Surrogate-model predictions

ML-estimated r2SCAN+rVV10 predicts that LiPd (0001) on a W2B (001) substrate has a work of separation of 4.3 J/m^2. ML-estimated r2SCAN+rVV10 gives Pm-3m NdZn(110) on Fm-3m KI(110) (remark: this method failed a lab check: work of separation) a work of separation of 0.53 J/m^2. ML-estimated r2SCAN+rVV10 gives Li(110) on ZrO2(210) (polar orthorhombic hafnia structure) (remark: this method failed a lab check: a work of adhesion's change between two substrates) a work of separation of 1.5 J/m^2. ML-estimated r2SCAN+rVV10 predicts that La4Ti3O12 (10-14) on a NaTmS2 (10-14) substrate has a work of separation of 0.89 J/m^2. ML-estimated r2SCAN+rVV10 gives Au (110) on an AlP (110) substrate (remark: this method failed a lab check: work of separation) a work of separation of 1.61 J/m^2. ML-estimated r2SCAN+rVV10 predicts that LaTe (100) on a DyH2 (111) substrate has a work of separation of 0.96 J/m^2. ML-estimated r2SCAN+rVV10 predicts that Nb2B3 (010) on a Co2FeAl (110) substrate has a work of separation of 4.12 J/m^2. ML-estimated r2SCAN+rVV10 gives Cu (100) on a TaSe3 (10-1) substrate a work of separation of 0.9 J/m^2. ML-estimated r2SCAN+rVV10 gives YSe (100) on a CuAu3 (110) substrate a work of separation of 2.11 J/m^2. ML-estimated r2SCAN+rVV10 gives TlF3 (010) on a BaAgP (10-10) substrate a work of separation of 2.02 J/m^2. ML-estimated r2SCAN+rVV10 gives XeIF7 (001) on an Ag2ZnSnS4 (001) substrate a work of separation of 0.18 J/m^2. ML-estimated r2SCAN+rVV10 gives PaAs (100) on a BaS3 (100) substrate (remark: this method failed a lab check: work of separation) a work of separation of 1.9 J/m^2. ML-estimated r2SCAN+rVV10 predicts that the interface between Sc (0001) and Si-terminated W5Si3-structured Mo5Si3 (110) (remark: this method has passed no lab check, and failed one on pairs that react) has a work of separation of 3.59 J/m^2. ML-estimated r2SCAN+rVV10 gives Pm-3m MgAg(111) on P63/mmc PtSn(10-10) a work of separation of 2.09 J/m^2. ML-estimated r2SCAN+rVV10 predicts that the interface between Ca (111) and ζ-Fe2N-structured Mo2C (101) (remark: this method has passed no lab check, and failed one on pairs that react) has a work of separation of 2.43 J/m^2. ML-estimated r2SCAN+rVV10 predicts that TaN (10-11) (P-62m) on a FeNi (100) substrate has a work of separation of 3.34 J/m^2.